Estimated by a model fitted to DFT

formula & symmetry & case & functional & remark & result \\
\hline
monoclinic HfO2 & - & B_Hf substitutional defect and one W atom in place of a host Hf atom on neighbouring sites & surrogate HSE06 & shallow levels aren't counted & position of the -2/-3 level above the VBM 5.25 eV \\
wurtzite GaN & - & nearest-neighbour pair of one Sr atom in place of a host Ga atom and O at an interstitial site & estimated HSE06 & shallow levels aren't counted & transition level above valence band (-1/-3) 2.95 eV \\
sapphire (Al2O3) & - & substitutional tungsten on the aluminum sublattice beside substitutional gallium on the aluminum sublattice & surrogate HSE06 & shallow levels aren't counted & transition level above valence band (+3/+2) 2.46 eV \\
zinc-blende GaAs & - & Ag on Ga's site next to Sn on Ga's site & estimated HSE06 & shallow levels aren't counted & E(+1/0) − E_VBM 0 eV \\
bulk 2H-MoS2 & - & Sc on Mo's site next to interstitial H & ML-HSE06 & - & binding energy for E_F pinned at mid-gap 1.26 eV \\
BN & F-43m & Ti on B's site next to a vacancy of B & ML-predicted HSE06 & - & complex binding energy for total charge -1 3.06 eV \\
zinc-blende ZnS & F-43m & vacancy left by a missing Zn atom adjacent to Ga substituting for S & ML-estimated HSE06 & shallow levels aren't counted & +3/+1 level relative to the VBM 0.46 eV \\
Si3N4 & P63/m & +1 state of the interstitial Ge atom, β-phase & estimated r2SCAN & - & activation energy for migration 0.15 eV \\
HfZrO4 & Pc & Fe on Hf's site next to Fe on Zr's site, an ordered alloy & ML-predicted HSE06 & - & complex binding energy for total charge +2 -0.06 eV \\
β-Ga2O3 & - & La_Ga–V_Ga complex in charge state -3 & ML-estimated r2SCAN & - & activation energy for migration 2.31 eV \\
4H-SiC & P63mc & Ag on C's site next to B on Si's site & ML-estimated HSE06 & shallow levels aren't counted & (-2/-3) level measured from the valence band maximum 2.86 eV \\
zinc-blende GaSb & - & Te replacing a Sb atom paired with Zr at a Ga site & surrogate HSE06 & - & pair binding energy (Te_Sb(+1) + Zr_Ga(+1) → Te_Sb–Zr_Ga(+2)) -0.18 eV \\
fluorite CaF2 & - & one Y atom in place of a host Ca atom in the first coordination shell of Cd on the Ca sublattice & ML-HSE06 & - & neutral-state association energy 0.99 eV \\
alpha-quartz SiO2 & P3221 & Al in place of one Si atom paired with a H atom at an interstitial site & ML-predicted HSE06 & - & equilibrium binding energy at the conduction band's bottom -0.9 eV \\
c-Si & - & F interstitial in the first coordination shell of Cr at an interstitial site & estimated HSE06 & - & energy lowering upon pairing, Cr_i(+1) + F_i(-1) → Cr_i–F_i(0) 1.06 eV \\
TiO2 & I41/amd & Ta migration by the interstitial mechanism, anatase, charge +5 & surrogate HSE06 & - & migration barrier 2.41 eV \\
zinc-blende SiGe & F-43m & Al_Ge-H_i pair, an ordered alloy & ML-estimated HSE06 & - & stabilization energy of the pair in Al_Ge(-1) + H_i(-1) → Al_Ge–H_i(-2) -0.25 eV \\
bixbyite In2O3 & Ia-3 & first-neighbour pair formed by a single Co interstitial and N on the O sublattice & ML-predicted HSE06 & shallow levels aren't counted & +1/0 level relative to the VBM 2.54 eV \\
germanium & - & silver replacing a germanium atom paired with bismuth in place of one germanium atom & ML-predicted HSE06 & shallow levels aren't counted & thermodynamic 0/-1 level above the valence band 0.29 eV \\
monoclinic ZrO2 & P21/c & Ga substituting for Zr paired with S at an O site & estimated HSE06 & shallow levels aren't counted & +1/-1 thermodynamic level (from VBM) 2.23 eV \\
zircon-type HfSiO4 & - & Ga on Si's site next to Y on Hf's site & ML-estimated HSE06 & - & binding energy (Fermi level at the conduction band's bottom) -0.43 eV \\
wurtzite ZnO & - & I_O substitution paired with Mg at a Zn site & ML-estimated HSE06 & - & binding energy for E_F pinned at the conduction band's bottom 0.01 eV \\
C-type Sc2O3 & - & one Se atom in place of a host O atom in the first coordination shell of one As atom in place of a host O atom & estimated HSE06 & - & binding energy of the neutral pair 0.72 eV \\
rutile SnO2 & - & 1NN complex of W on the Sn sublattice with a single Mg atom replacing Sn & ML-estimated HSE06 & shallow levels aren't counted & transition level above valence band (+1/0) 0.47 eV \\